Estimates for ideal, clean interfaces

Crystal	Method	Remark	Work per unit area to separate the interface into two free surfaces [J/m^2]
P-3m1 PtSe2(0001) on P4/nmm CuMnAs(100)	ML-estimated r2SCAN+rVV10	-	1.1
La₂TiO₅(100) [Pnma]/ZnSnP₂(110) [I4̄2d] junction	ML-estimated r2SCAN+rVV10	-	1.5
I4/m Ti4O5(101) on Pnma GeSe(100)	ML-estimated r2SCAN+rVV10	this method failed a lab check: work of separation	2.1
Im-3m Ir3Ge7(110) on Pm-3m BaZrO3(110)	ML-estimated r2SCAN+rVV10	this method failed a lab check: work of separation	1.4
Pt(100) [Fm3̄m]/Al₂O₃(100) [C2/m] junction	ML-estimated r2SCAN+rVV10	this method failed a lab check: work of separation	0.8
LaMg(100) [Pm3̄m]/PrCd(110) [Pm3̄m] junction	ML-estimated r2SCAN+rVV10	-	1.6
VNi₃(101) [I4/mmm]/GaP(110) [F4̄3m] junction	ML-estimated r2SCAN+rVV10	this method failed a lab check: work of separation	3.4
PtSn(101̄0) [P6₃/mmc]/HfTe₂(0001) [P3̄m1] junction	ML-estimated r2SCAN+rVV10	-	0.5